Estimates, from a fitted model

ML-estimated bandgap [electronvolts]:
BaLa2O14Ti5 = 3.3
S4Tl2Zn3 = 2.5
Na6MnTe3.6S0.4 = 2.3
F6K2O4WY2 = 4.4
Ba4Cr3O10Pr = 2.4
Y0.995Pr0.005OCl = 6.1
CoFe2IrO6 = 0.9
LiMoNaO4 = 4.4
KCl0.7Br0.3 = 7.7
As2Ce5Cl6InS9 = 2.1
PrMn0.9Ba0.1O3 = 1.2
KFe1.6Co0.4Se3 = 0.55
Ca5In2Sb5.64Bi0.36 = 0.53
Y0.96Ho0.04O2 = 5.1
Ba2O0.2S0.8Se = 3.2
BrPS = 2.7
LiNb0.48Ta0.52O3 = 4.0
AgInS3Se2Zn3 = 2.1
La4Ga2C3O15 = 5.5
Ba0.75Sr2.25InSe4Cl = 2.8
IInSb2Se4 = 1.3
Gd4Ge3O6Se6 = 2.3
Li4.53Nd0.47TeO6 = 4.5
Ga1.94Tl0.06O3 = 4.6
K2AgBiCl6 = 2.7
LiMg0.98Zn0.02Bi = 0.39
Na0.24K0.76AsSe2 = 1.9
BeS0.5Se0.5 = 3.9
hexagonal AgS7Sc3Si (P63, No. 173) = 2.3
Ti2N0.2O2.8 = 0.24
PbS3Ti = 0.9
Eu2V2IO9 = 2.6